Rough figures, taken from calculations and perturbed at random.

Approximate r2SCAN | vacancy-mediated Mg diffusion on the Ta sublattice in TaC (tantalum carbide) (Fm-3m, rock-salt) (remark: The lowest form has the vacancy as far from the guest as the definition allows, so they may repel, and be kept together only by the definition) | top of the highest hop in which the guest moves | about 2.94 eV
Method: approximate r2SCAN; property: top of the highest hop in which the guest moves; structure: vacancy-mediated Ge diffusion on the Zr sublattice in ZrO2 (zirconia) (P2_1/c, monoclinic, 4- charge state); value: 2.11 eV.
With approximate HSE06, the top of the highest hop in which the guest moves for vacancy-mediated F diffusion on the O sublattice in Sc2O3 (scandium oxide) (Ia-3, bixbyite, 3+ charge state) (remark: The guest and the vacancy have formal charges of one sign, so they may repel, and be kept together only by the definition) is 0.98 eV.
With exchange and correlation described by approximate r2SCAN, the top of the highest hop in which the guest moves for vacancy-mediated Si diffusion on the Ge sublattice in GeO2 (germanium dioxide) (P4_2/mnm, rutile, 4- charge state) is 1.70 eV.
The short answer is that the approximate r2SCAN top of the highest hop in which the guest moves for vacancy-mediated Cd diffusion on the Zn sublattice in ZnTe (zinc telluride) (F-43m, zinc-blende, 2- charge state) is about 0.74 eV.
If approximate HSE06 is used for vacancy-mediated Y diffusion on the Ga sublattice in Ga2O3 (gallium oxide) (C2/m, β-phase, 3- charge state) (remark: r2SCAN's barrier changed by +0.34 eV from the smaller supercell to the larger, so it may not be converged in the cell's size; In r2SCAN a form with the empty site further from the guest, or the host further rearranged, lies up to 0.2 eV below the lowest compact form), the resulting top of the highest hop in which the guest moves is 1.3 eV.
The approximate r2SCAN value of the top of the highest hop in which the guest moves for vacancy-mediated Si diffusion on the Cu sublattice in Cu (copper) (Fm-3m, fcc) is 0.7 eV.
